A fitted model's guesses.

Compound & Space group & Functional & Result \\
\hline
Gd$_2$Mg$_9$RuO$_{12}$ & C2/c & ML-DFT-r2SCAN & electronic permittivity 4.29 \\
Zn$_3$BeTe$_4$ & P$\bar{4}$3m & ML-r²SCAN and r²SCAN+rVV10 & electronic permittivity 7.50 \\
FrAg$_2$FeAs$_2$O$_8$ & P$\bar{3}$ & ML-DFT-HSE06 & electronic permittivity 3.65 \\
SbAsC$_2$O$_2$F$_{14}$ & C2/c & ML-DFT-r2SCAN & electronic permittivity by r2SCAN 1.96 \\
MgLaGa$_3$O$_7$ & Cmm2 & ML-DFT-r2SCAN & electronic permittivity 3.42 \\
ordered Ba$_{0.5}$Ca$_{0.5}$MgF$_4$ & I$\bar{4}$ & ML-DFT-HSE06 & electronic permittivity 2.03 \\
RbBeScS$_3$ & Cmcm & ML-DFT-HSE06 & electronic permittivity 4.57 \\
Sr2Cd2As2O & I4/mmm & ML-DFT-HSE06 & electronic permittivity 8.6 \\